Estimates, from a fitted model

compound | ML-estimated α_L [10⁻⁶/K]
RbBa2Nb3O10 11.9
Ta0.9Nb0.1O0.98 6.3
AlNb₂N 8.4
BiGdCr₂O₉ 9.2
TiY 9.0
Na₂F 44.2
SnW₂O₈ -6.0
Pb₂Sm₂O₇ 9.6
As₅Ce₂Ho₃ 11.0
Ce5Sn0.9As2.1 13.2
Nb0.1Ta0.9C0.94 (Fm-3m) 7.1
SFeLu₂O₆ 8.6
BiCrC0.15Te0.85O6 5.8
AuHO₂ (Pnma) 15.9
Dy0.9Sc0.1Al2 13.1
Mn3S0.2O3.8 11.0